Estimated by a model fitted to DFT

Crystal & Symmetry & Case & Theory & Binding energy with pair and constituents neutral [eV] \\
\hline
monoclinic ZrO2 & P21/c & interstitial Cr beside Cd in place of one Zr atom & surrogate HSE06 & 5.88 \\